# Estimates from a network trained on simulations for materials that may not exist (not first-principles results)

- CsLiCeCl6 (P-31c): ML-r²SCAN+rVV10 average LTC at room temperature excluding isotope scattering, from r2SCAN Boltzmann transport calculations 0.57 W m-1 K-1
- orthorhombic Ti3PbO8 (#21): ML-r²SCAN average LTC at room temperature excluding isotope scattering, from r2SCAN Boltzmann transport calculations 5.4 W m-1 K-1
- tetragonal CuSn(SO4)2 (#123): ML-r²SCAN average LTC at room temperature excluding isotope scattering, from r2SCAN Boltzmann transport calculations 1.41 W m-1 K-1
- orthorhombic MgB2PtO6 (#26), at 300 K: ML-r²SCAN lattice thermal conductivity without isotope scattering 21.4 W m-1 K-1